Machine-learning estimates, not calculations

Mg₂Sn(110)/BeO₂H₂(001) stack | ML-estimated r2SCAN+rVV10 | ideal work of separation 0.83 J m-2